Every entry in this file is a machine-learned estimate of what the listed functional would return, not a calculated or measured result. Some random noise has been added.

The table lists the ML-HSE06 capture energy (drop in energy on adding one neutral interstitial to the neutral cluster) for one Ta atom in an interstitial position added to a cluster of four Ga substituted next to a vacancy in Si as about 1.94 eV.
Question: For a single B atom replacing Ge sitting between the ZrSi (FeB type) film and the Ge(110) surface (remark: an idealized interface), what is the segregation energy (negative when the best interface site is more stable than a site inside the semiconductor) in ML-r2SCAN? Answer: -0.2 eV.
Within the ML-r2SCAN approximation, the segregation energy (energy change on moving the dopant from inside the semiconductor to its most stable interface site) for an interstitial S atom at an interface site in the amorphous ZrO1.71N0.19/SiGe3(001) stack (remark: an idealized interface; a learned potential made the glass) takes the value -1.8 eV.
Next is a single Mn interstitial at the interface between Os and Si(111) (remark: an idealized interface), where ML-r2SCAN puts the dopant segregation energy at -3.4 eV.
The ML-r2SCAN+rVV10 number for the relaxed work of adhesion of the Ni(001)/rutile-type RuO2(100) junction incorporating 3.6e14 atoms/cm² of H (remark: this method has passed no lab check, and failed one on pairs that react) is about 2.8 J/m2.
For the 1NN complex of Co on the Te sublattice with an added O atom on top of the layer in monolayer MoTe2, the pair binding strength (energy by which the neutral pair lies below its separate neutral constituents) at the ML-HSE06 level of theory is 2.06 eV.
If ML-HSE06 is used for a defect pair in SiGe, ordered as zinc blende (the real alloy is random) with substitutional Zn on the Si site next to La on the Si sublattice, the resulting pair binding strength (energy by which the neutral pair lies below its separate neutral constituents) is 0.85 eV.
The ML-r2SCAN value of the bulk-to-interface segregation energy for Hf (hcp) on Si(110) with Cr at an interstitial site at the interface (remark: an idealized interface) is -2.3 eV.
Estimated association energy (energy released on pairing, with all species neutral) for a pair of adjacent defects in SiGe (F-43m) comprising the Al_Ge substitutional defect and a single C atom replacing Si (ML-HSE06): 0.7 eV.
Using ML-r2SCAN, we find that the interface segregation energy (lowest-energy interface site minus semiconductor bulk site) for an interface between Ta2B and Si(111) containing an extra Zr atom between lattice sites (remark: an idealized interface) is -3.32 eV.
The ML-r2SCAN film-substrate work of separation (including relaxation, with the impurity remaining on the surface where it is more stable) for the W(110)/α-cristobalite-type SiO2(111) stack with P at 2.9 atoms per nm² between the layers (remark: not checked against measurements) is 0.1 J/m².
Within the ML-HSE06 approximation, the binding energy for an extra Na atom on the monolayer as a nearest neighbour of one As atom in place of a host Mo atom in monolayer MoSe2 (remark: all defects neutral) takes the value 2.2 eV.
Estimated film-substrate work of separation (including relaxation, with the impurity remaining on the surface where it is more stable) for a layer of Pt(001) on a substrate of β-silicon nitride-type Si3N4(0001) with 3.3 atoms of F per square nanometre sandwiched between them (remark: not checked against measurements) (ML-r2SCAN): about 0.8 J/m2.
In ML-r2SCAN, the best-site segregation energy associated with one Nb atom in an interstitial position at the interface of Ge(001) with an overlayer of Rh (remark: an idealized interface) is about -3.1 eV.
Result for substitutional In on the Si site at the interface of Si(001) with an overlayer of amorphous Tb2O3 (remark: an idealized interface; a learned potential made the glass), ML-r2SCAN level, dopant segregation energy (best interface site relative to the semiconductor interior, negative if the interface is preferred): 0.2 eV.
The ML-r2SCAN number for the relaxed work of separation (impurity left on the energetically preferred surface) of ruthenium diboride-type OsB2(210) covered first with F at a dose of 5.0e14 cm^-2 and then with Sn(100) (remark: not checked against measurements) is about 1.01 J/m².
